BiCu6Ga3Cd3SbTe15 (I-4, No. 82), neutral missing copper atom (v_Cu), Cu-rich by ML-r²SCAN → formation energy 0.37 eV